1. MnCuPt2La4 (space group R-3m): ML-DFT (r2SCAN) Poisson's ratio 0.371
2. FeZnV2 (space group Fm-3m): ML-DFT (r2SCAN) 633 nm reflectance 53.8 %
3. Th3Pd2Cu (space group P21/m): ML-DFT (r2SCAN) bulk-to-shear modulus ratio 4.35
4. Ir2Sc2La (space group I4/mmm): ML-DFT (r2SCAN) 450 nm reflectance 47.9 %
5. Ga2Tl3F7 (space group Cmmm): ML-hybrid DFT (HSE06) predicted Eg (direct) 3.87 eV
6. AlGaBaS4 (space group P4/nbm): ML-r²SCAN and r²SCAN+rVV10 highest infrared-active longitudinal optical mode frequency 488 cm⁻¹
7. LiKIF6 (space group P-31c): ML-DFT (r2SCAN) predicted band gap in the presence of spin-orbit coupling 1.05 eV
8. Ga2O4 (space group Amm2): ML-DFT (r2SCAN) first-order pressure coefficient of the electronic gap 33 meV/GPa